Estimated by a model fitted to DFT

| formula | space group | case | functional | remark | result |
|---|---|---|---|---|---|
| 4H-SiC | P63mc | Pt on C's site next to interstitial Cl | estimated HSE | shallow levels aren't counted | transition level above valence band (0/-1) 2.52 eV |
| AlN | - | Sn-Zr pair (Sn_Al–Zr_Al) | ML-HSE | shallow levels aren't counted | transition level above valence band (+2/0) 3.65 eV |